Surrogate-model predictions

Formula  Theory  Remark  Work of separation [J/m²]
cubic Fe(110)/cubic TiNiSn(110) stack  estimated r2SCAN+rVV10  this method failed a lab check: work of separation  4.35
tetragonal MnGa(001)/cubic Laves phase MgCu2(111) stack  estimated r2SCAN+rVV10  -  3.04
Fe2P-type Pd2Si(0001)/cubic PtSn2(110) stack  estimated r2SCAN+rVV10  -  2.15
hexagonal Pt2B(0001)/hexagonal YCu5(10-10) stack  estimated r2SCAN+rVV10  -  3.98
I-42m Cu2CdGeSe4(001) on Cmc21 Sr2Nb2O7(010)  estimated r2SCAN+rVV10  -  0.46
cubic Laves phase LuIr2(111)/cubic CoGa(111) stack  estimated r2SCAN+rVV10  -  4.08
face-centered cubic Au(111)/anti-Ruddlesden-Popper Na4OI2(001) stack  estimated r2SCAN+rVV10  this method failed a lab check: work of separation  0.45
R-3m PdCoO2(0001) on Fm-3m Fe3Si(111)  estimated r2SCAN+rVV10  -  4.69
cubic RhSi(111)/antifluorite Na2O(111) stack  estimated r2SCAN+rVV10  this method failed a lab check: work of separation  1.52
Zn(0001) on Mo2C(101) (ζ-Fe2N structure)  estimated r2SCAN+rVV10  this method has passed no lab check, and failed one on pairs that react  2.67
CuAu(101) in contact with Ta-terminated ε-TaN-structured TaN(0001)  estimated r2SCAN+rVV10  this method has passed no lab check, and failed one on pairs that react  4.52
bct In(110)/layered perovskite Ca3Ti2O7(100) stack  estimated r2SCAN+rVV10  this method failed a lab check: work of separation  0.67
Ag(111) in contact with AlN(11−20)  estimated r2SCAN+rVV10  this method failed its lab check  1.15
rhombohedral Ni3S2(10-11)/tetragonal InGaSb2(001) [zincblende (100)] stack  estimated r2SCAN+rVV10  this method failed a lab check: work of separation  0.93
monoclinic HfSe3(001)/cubic AlP(100) stack  estimated r2SCAN+rVV10  -  0.38
Hf(0001) in contact with CdF2(110)  estimated r2SCAN+rVV10  this method failed a lab check: a work of adhesion's change between two substrates  3.13
Chevrel-phase Mo3Te4(11-20)/cubic MnO(100) stack  estimated r2SCAN+rVV10  this method failed a lab check: work of separation  0.54
NaCl-type PaN(100)/orthorhombic Bi2SiO5(100) stack  estimated r2SCAN+rVV10  this method failed a lab check: work of separation  3.82
orthorhombic Ni2Si(001)/trigonal GeO2(10-10) stack  estimated r2SCAN+rVV10  this method failed a lab check: work of separation  2.94
R-3 Mo3Te4(10-11) on P4/nmm LiOH(001)  estimated r2SCAN+rVV10  this method failed a lab check: work of separation  0.3
orthorhombic IrGe(101)/tetragonal CoSn2(110) stack  estimated r2SCAN+rVV10  -  2.23
Cmcm NiB(110) on Pm-3m RbGeI3(110)  estimated r2SCAN+rVV10  this method failed a lab check: work of separation  1.18
cubic ScPd3(111)/cubic MgAl2O4(111) stack  estimated r2SCAN+rVV10  this method failed a lab check: work of separation  2.84
cubic ThN(111)/rhombohedral Ga2O3(0001) stack  estimated r2SCAN+rVV10  this method failed a lab check: work of separation  2.91
tetragonal Ir3Si(110)/orthorhombic Pd2B(101) stack  estimated r2SCAN+rVV10  -  4.47
P21/m TaSe3(10-1) on Immm LiC(011)  estimated r2SCAN+rVV10  this method failed a lab check: work of separation  0.29
orthorhombic CuTe(001)/body-centered cubic Nb(100) stack  estimated r2SCAN+rVV10  -  2.41
Pm-3m TaIr3(110) on Pm-3m SrHg(110)  estimated r2SCAN+rVV10  -  3.2
spinel ZnRh2O4(100)/orthorhombic SrHfO3(010) stack  estimated r2SCAN+rVV10  -  2.31
cubic Ca(110)/rhombohedral MoS2(0001) stack  estimated r2SCAN+rVV10  this method failed a lab check: work of separation  1.22
cubic PtSn2(110)/monoclinic Bi2In4S9(001) stack  estimated r2SCAN+rVV10  this method failed a lab check: work of separation  0.68
P42/nmc HfO2(001) on Fm-3m Ar(100)  estimated r2SCAN+rVV10  -  0.21